Learned estimates of DFT results (not calculations)

When orthorhombic Sr₈Cr₄O₁₅ (#47) is calculated with ML-r2SCAN+U, the estimated bandgap is 0.04 eV. We ran ML-r²SCAN on orthorhombic MnInAl₂ (#63) and found that its estimated bandgap is 0.00 eV. We ran ML-r²SCAN on Zr35Ti36GaAl36 (R-3m) and found that its estimated bandgap is 0.00 eV. When monoclinic Zn₂TaO₄ (#8) is calculated with ML-r²SCAN, the estimated bandgap is 1.35 eV. When Sn4IrPd6F8 (R3m) is calculated with ML-r²SCAN, the estimated bandgap is 0.00 eV. We ran ML-r2SCAN+rVV10 on cubic NaAl₄SnSb₃ (#215) and found that its estimated bandgap is 0.40 eV. We ran ML-r²SCAN on Li3Hg3Te8P3S4 (C2/c) and found that its estimated bandgap is 1.20 eV. We ran ML-r²SCAN on rhombohedral Rb₂GeTi₃O₁₂ (#166) and found that its estimated bandgap is 2.16 eV. When tetragonal Mo₄Al (#87) is calculated with ML-r²SCAN, the estimated bandgap is 0.00 eV. We ran ML-r2SCAN+rVV10 on cubic Sr₄Sb₃ (#220) and found that its estimated bandgap is 0.00 eV. We ran ML-PBEsol on hexagonal FeOs₃Ti₈ (#194) and found that its estimated bandgap is 0.00 eV. We ran ML-r²SCAN on orthorhombic LaInO₃ (lanthanum indium oxide) (#62) and found that its estimated bandgap is 3.45 eV. When trigonal Ta₂CoSe₂ (#164) is calculated with ML-r2SCAN+rVV10, the estimated bandgap is 0.00 eV. We ran ML-r²SCAN on rhombohedral Ba₂NiAl (#160) and found that its estimated bandgap is 0.00 eV. When CuInCoO4 (R3m) is calculated with ML-r2SCAN+U, the estimated bandgap is 0.14 eV. We ran ML-r2SCAN+rVV10 on orthorhombic NbPdTe₅ (#51) and found that its estimated bandgap is 0.00 eV. When hexagonal Sr₅Y₅Zn₈Sn₂ (#194) is calculated with ML-r²SCAN, the estimated bandgap is 0.00 eV. We ran ML-r²SCAN on Mn16CuNi7Ge8 (Cm) and found that its estimated bandgap is 0.00 eV. We ran ML-r²SCAN on monoclinic Ag₁₇CoAl₁₁ (#8) and found that its estimated bandgap is 0.00 eV. When tetragonal SrMg₂Al₂ (#139) is calculated with ML-r²SCAN, the estimated bandgap is 0.00 eV. We ran ML-r²SCAN on monoclinic K₂MnPt₉Ge₅ (#5) and found that its estimated bandgap is 0.00 eV. When tetragonal Ba₂Al₇Si (#99) is calculated with ML-r²SCAN, the estimated bandgap is 0.00 eV. We ran ML-PBEsol on Na2Al3Sn2Nb4C4 (P-6m2) and found that its estimated bandgap is 0.00 eV. When Cu2PuO3 (P-31m) is calculated with ML-r²SCAN, the estimated bandgap is 0.45 eV.